Surrogate-model predictions

ML-estimated r2SCAN+rVV10 run on tetragonal CoGa3(001)/cubic titanium nickel tin (110) (remark: this method failed a lab check: work of separation) finished: ideal work of separation (W_sep) = 2.9 J m-2
ML-estimated r2SCAN+rVV10 run on hexagonal LaCu2(10-11)/tantalum nitride (10-10) (P-6m2) finished: ideal work of separation (W_sep) = 2.23 J m-2
ML-estimated r2SCAN+rVV10 run on P6/mmm TaB2(10-12) on I-42d AgGaSe2(101) (remark: this method failed a lab check: work of separation) finished: ideal work of separation (W_sep) = 2.42 J m-2
ML-estimated r2SCAN+rVV10 run on orthorhombic Hf3AlN(010)/monoclinic lanthanum tantalate (100) (remark: this method failed a lab check: work of separation) finished: ideal work of separation (W_sep) = 1.68 J m-2
ML-estimated r2SCAN+rVV10 run on fcc gold(111)/foordite tin niobate (100) (remark: this method failed a lab check: work of separation) finished: ideal work of separation (W_sep) = 0.64 J m-2
ML-estimated r2SCAN+rVV10 run on B2 PrMg(110)/hexagonal lanthanum(0001) finished: ideal work of separation (W_sep) = 1.71 J m-2
ML-estimated r2SCAN+rVV10 run on P41212 Ti5Si4(100) on F-43m BAs(111)A (remark: this method failed a lab check: work of separation) finished: ideal work of separation (W_sep) = 2.56 J m-2
ML-estimated r2SCAN+rVV10 run on orthorhombic iron monoboride (001)/rhombohedral Ti8C5(0001) finished: ideal work of separation (W_sep) = 4.92 J m-2
ML-estimated r2SCAN+rVV10 run on hexagonal hafnium(0001)/hexagonal gallium nitride (0001)A (remark: this method failed a lab check: work of separation) finished: ideal work of separation (W_sep) = 4.71 J m-2
ML-estimated r2SCAN+rVV10 run on cubic lanthanum monoselenide (100)/β-BeO2H2(011) (remark: this method failed a lab check: work of separation) finished: ideal work of separation (W_sep) = 0.79 J m-2
ML-estimated r2SCAN+rVV10 run on Pd(001) on N-ended Ta2N(0001) (ε-Fe2N structure) (remark: this method has passed no lab check, and failed one on pairs that react) finished: separation work = 2.66 J m-2
ML-estimated r2SCAN+rVV10 run on orthorhombic SrSn(010)/orthorhombic ScAlN2(010) [wurtzite (10-10)] (remark: this method failed a lab check: work of separation) finished: ideal work of separation (W_sep) = 1.59 J m-2
ML-estimated r2SCAN+rVV10 run on orthorhombic titanium monosilicide (210)/fcc cobalt(100) finished: ideal work of separation (W_sep) = 4.56 J m-2
ML-estimated r2SCAN+rVV10 run on P-421c Pd4Se(100) on Fm-3m MgSe(100) (remark: this method failed a lab check: work of separation) finished: ideal work of separation (W_sep) = 1.62 J m-2
ML-estimated r2SCAN+rVV10 run on fcc copper(111)/orthorhombic zirconium monosilicide (111) finished: ideal work of separation (W_sep) = 2.92 J m-2
ML-estimated r2SCAN+rVV10 run on tetragonal BaCu2O2(001)/hexagonal tungsten diselenide (0001) finished: ideal work of separation (W_sep) = 0.57 J m-2
ML-estimated r2SCAN+rVV10 run on Fm-3m ThN(100) on Pm-3m BaSnO3(100) (remark: this method failed a lab check: work of separation) finished: ideal work of separation (W_sep) = 2.96 J m-2
ML-estimated r2SCAN+rVV10 run on tetragonal pentatungsten trisilicide (110)/α-AlAsO4(10-12) (remark: this method failed a lab check: work of separation) finished: ideal work of separation (W_sep) = 2.96 J m-2
ML-estimated r2SCAN+rVV10 run on pyrochlore bismuth iridate (110)/cubic BaMoO3(110) finished: ideal work of separation (W_sep) = 3.04 J m-2
ML-estimated r2SCAN+rVV10 run on body-centered tetragonal indium(101)/rock-salt neodymium monosulfide (100) finished: ideal work of separation (W_sep) = 1.01 J m-2
ML-estimated r2SCAN+rVV10 run on tetragonal titanium trialuminide (001)/orthorhombic ZrPtGe(100) finished: ideal work of separation (W_sep) = 3.79 J m-2
ML-estimated r2SCAN+rVV10 run on cubic cobalt aluminide (110)/cubic Mo3Ga(110) finished: ideal work of separation (W_sep) = 4.67 J m-2
ML-estimated r2SCAN+rVV10 run on Pnma PtGe(011) on P63/mmc Ta2GaC(0001) finished: ideal work of separation (W_sep) = 3.63 J m-2
ML-estimated r2SCAN+rVV10 run on Im-3m Fe(100) on Pmn21 Te2SO7(010) (remark: this method failed a lab check: work of separation) finished: ideal work of separation (W_sep) = 0.46 J m-2
ML-estimated r2SCAN+rVV10 run on Ba(110) on ZnTiO3(10−14) (ilmenite structure) (remark: this method failed a lab check: a work of adhesion's change between two substrates) finished: separation work = 1.55 J m-2
ML-estimated r2SCAN+rVV10 run on titanium dioxide (100) (P4_2/mnm)/monoclinic strontium dialuminate (100) finished: ideal work of separation (W_sep) = 0.7 J m-2
ML-estimated r2SCAN+rVV10 run on half-Heusler DyNiSb(110)/monoclinic hafnium trisulfide (001) finished: ideal work of separation (W_sep) = 1.28 J m-2
ML-estimated r2SCAN+rVV10 run on orthorhombic IrGe(001)/tetragonal dysprosium oxytelluride (101) (remark: this method failed a lab check: work of separation) finished: ideal work of separation (W_sep) = 1.28 J m-2
ML-estimated r2SCAN+rVV10 run on P63/mcm Ta5N6(0001) on Pm-3m MgAu(110) finished: ideal work of separation (W_sep) = 2.28 J m-2
ML-estimated r2SCAN+rVV10 run on hexagonal Nb4AlC3(0001)/L12 ScRh3(100) finished: ideal work of separation (W_sep) = 5.76 J m-2
ML-estimated r2SCAN+rVV10 run on bcc molybdenum(110)/orthorhombic cobalt monoboride (210) finished: ideal work of separation (W_sep) = 5.17 J m-2
ML-estimated r2SCAN+rVV10 run on orthorhombic dicalcium silicate (100)/rhombohedral RbHoSe2(10-11) finished: ideal work of separation (W_sep) = 0.78 J m-2